Surrogate-model predictions for materials that may not exist (not calculations)

- GaAs0.6875Sb0.3125/In0.75Ga0.25As interface on InP(110): ML-HSE06 + spin-orbit coupling (remark: this method failed a lab check) barrier height for electrons going from GaAs0.6875Sb0.3125 to In0.75Ga0.25As -0.30 eV